Output of a DFT surrogate for known or invented materials:

When Sr2AmCu2GaO7 [Ima2, no. 46] is calculated with ML-r2SCAN shifted to the HSE06 gap, the direct absorption edge (α = 1 μm⁻¹) is 2.63 eV.
When BiB3O6 [P2] is calculated with ML-r2SCAN shifted to the HSE06 gap, the direct absorption edge (α = 1 μm⁻¹) is 5.68 eV.
We ran ML-r2SCAN+U+rVV10 shifted to the HSE06 gap on C3H7AsNiO7 [P2_12_12_1, no. 19] and found that its direct absorption edge (α = 1 μm⁻¹) is 5.78 eV.
When CsBa2PaO5 [Immm] is calculated with ML-r2SCAN shifted to the HSE06 gap, the direct absorption edge (α = 1 μm⁻¹) is 5.09 eV.